Estimates, from a fitted model

For each compound: ML-estimated forbidden gap [eV]; ML-estimated dielectric constant; ML-estimated enthalpy of formation [eV/atom]; ML-estimated hardness [HV]
Al₂.₄₂Ga₁.₅₈Bi₂O₉ = 3.0 14.6 -2.36 843
Cs₂KYBr₆ = 5.4 7.1 -2.19 49.4
BaLi4MoN4 = 2.5 13.7 -0.79 539
Rb₂VLiTe₄ = 1.0 9.1 -0.83 107
Lu₀.₃Pr₀.₇VO₄ = 3.4 11.8 -3.13 607
CsZr₀.₁₄W₁.₈₆O₆ = 3.3 26.4 -2.34 528
Cs₂SnHgTe₄ = 1.1 10.7 -0.68 84
CaHN = 3.3 11.5 -0.86 500
Cs₃CdAgIBr₅ = 3.5 7.0 -1.51 60
KH₂SeO₅ = 4.9 6.0 -1.16 153
Nb₂TlSnS₁₀ = 1.6 13.5 -0.67 199
HgSb₂S₄ = 1.7 50 -0.27 76
MgCr₂Se₄ = 1.4 10.5 -0.93 344
K₀.₉₄Na₀.₀₆FeMoBrO₄ = 2.0 7.6 -1.87 282
Ag0.9Cu0.1AlSe2 = 2.6 8.1 -0.73 219
YbCd2RuO6 = 1.6 19.9 -1.88 811